Estimated by a model fitted to DFT

tetragonal TaAs (103) on top of orthorhombic SrSn (010) by surrogate r²SCAN+rVV10 => work of interfacial separation 1.1 J/m²
orthorhombic Ir$_2$Si (001) on top of cubic FeSi (110) by surrogate r²SCAN+rVV10 (remark: this method failed a lab check: work of separation) => work of interfacial separation 4 J/m²
orthorhombic ScGe (001) on top of tetragonal Sr$_2$TiO$_4$ (110) by surrogate r²SCAN+rVV10 (remark: this method failed a lab check: work of separation) => work of interfacial separation 1.5 J/m²
F-43m GaP(110) on Fd-3m C(100) by surrogate r²SCAN+rVV10 => work of interfacial separation 3.6 J/m²